* Hf₃Ge₂/c-BN (001) Schottky contact: ML-r2SCAN with HSE06 band edges (remark: this method failed a lab check) n-type Schottky barrier height 3.07 eV
* HfPt₃/Ge (111) Schottky contact: ML-r2SCAN with HSE06 band edges (remark: this method failed a lab check) n-type Schottky barrier height 0.66 eV
* HfH₂/Ga₂AsSb (001) Schottky contact: ML-r2SCAN with HSE06 band edges (remark: this method failed a lab check) n-type Schottky barrier height 0.01 eV
* ZrOs/AlGaSb₂ (110) Schottky contact: ML-r2SCAN with HSE06 band edges (remark: this method failed a lab check) n-type Schottky barrier height 0.33 eV
* V₃Pd/AlGaN₂ (101̄0) Schottky contact: ML-r2SCAN with HSE06 band edges (remark: this method failed a lab check) n-type Schottky barrier height 1.60 eV
* TaC/SiGe (001) Schottky contact: ML-r2SCAN with HSE06 band edges (remark: this method failed a lab check) n-type Schottky barrier height 0.66 eV
* ZrBi/AlGaN₂ (0001) Schottky contact: ML-r2SCAN with HSE06 band edges (remark: this method failed a lab check) n-type Schottky barrier height 1.25 eV
* RhSi/β-Ga₂O₃ (100) Schottky contact: ML-r2SCAN with HSE06 band edges (remark: this method failed a lab check) n-type Schottky barrier height 0.43 eV
* Zr5Ge3 on ZnO(0001): ML-r2SCAN with HSE06 band edges (remark: this method failed a lab check) n-type Schottky barrier height -0.77 eV
* HfIr3 on ZnS(110): ML-r2SCAN with HSE06 band edges (remark: this method failed a lab check) n-type Schottky barrier height 1.25 eV
* Sc3Si5 on O-terminated diamond(111): ML-r2SCAN with HSE06 band edges (remark: this method failed a lab check) n-type Schottky barrier height 3.38 eV
* TiS/6H-SiC (0001) Schottky contact: ML-r2SCAN with HSE06 band edges (remark: this method failed a lab check) n-type Schottky barrier height 0.36 eV